Task: estimate the ML-GW (G0W0@r2SCAN) result for Ca5Y2O8 (space group C2/m).
Answer: predicted band gap 6.3 eV

Task: estimate the ML-DFT-HSE06 result for CuSnO3 (space group C2/m).
Answer: predicted band gap 3.0 eV

Q: What does ML-DFT-HSE06 give for SrHf11Te3S4 (space group Cmcm)?
A: The predicted band gap is 0.0 eV.

Task: estimate the ML-DFT-HSE06 result for CsCl2F (space group P21/c).
Answer: predicted band gap 4.3 eV

Task: estimate the ML-DFT-HSE06 result for Cu2MgMn3O8 (space group R-3m).
Answer: predicted band gap 0.1 eV

Task: estimate the ML-DFT-HSE06 result for PbTm2Ta2O9 (space group I4/mmm) (remark: 4f levels left out).
Answer: predicted band gap 3.7 eV

Task: estimate the ML-DFT-HSE06 result for UNb2O7 (space group Cmcm).
Answer: predicted band gap 1.5 eV

Task: estimate the ML-DFT-HSE06 result for CrP4O11 (space group P21/c).
Answer: predicted band gap 3.9 eV

Q: What does ML-DFT-HSE06 give for Mg6In8FeCo2Pd (space group R-3m)?
A: The predicted band gap is 0.0 eV.

Q: What does ML-HSE06 with spin-orbit coupling give for AlSb (space group P63mc)?
A: The predicted band gap is 1.4 eV.

Q: What does ML-DFT-HSE06 give for Sr6Li2TaAsO12 (space group P-1)?
A: The predicted band gap is 4.8 eV.

Task: estimate the ML-evGW0 result for Mg2GaSbN4 (space group I-4).
Answer: predicted band gap 3.3 eV

Q: What does ML-DFT-HSE06 give for Sr4Mo3O10 (space group I4/mmm)?
A: The predicted band gap is 0.0 eV.

Q: What does ML-DFT-HSE06 give for SrGeP4O12 (space group C2/c)?
A: The predicted band gap is 6.1 eV.

Q: What does ML-DFT-HSE06 give for Sm2(CN2)3 (space group R-3c) (remark: 4f levels left out)?
A: The predicted band gap is 5.1 eV.

Task: estimate the ML-DFT-HSE06 result for YTi3S6 (space group P-1).
Answer: predicted band gap 1.1 eV

Q: What does ML-HSE06+D3 give for Ca3PbS4 (space group C2/m)?
A: The predicted band gap is 2.9 eV.

Q: What does ML-DFT-HSE06 give for La4AlFeSi4 (space group P63/mcm)?
A: The predicted band gap is 0.0 eV.

Q: What does ML-GW (G0W0@r2SCAN) give for Cs4TiTe4 (space group P-1)?
A: The predicted band gap is 3.1 eV.

Q: What does ML-DFT-HSE06 give for Hg2NaF (space group Pmmn)?
A: The predicted band gap is 0.0 eV.

Task: estimate the ML-DFT-HSE06 result for ZnIn2Al2As4Te (space group R3m).
Answer: predicted band gap 1.2 eV

Q: What does ML-DFT-HSE06 give for CoPdTe4 (space group P2/m)?
A: The predicted band gap is 0.0 eV.

Task: estimate the ML-DFT-HSE06 result for K4Sr2SiSnTe8 (space group P21/m).
Answer: predicted band gap 1.4 eV

Q: What does ML-DFT-HSE06 give for LiBaZnInCl6 (space group F-43m)?
A: The predicted band gap is 4.1 eV.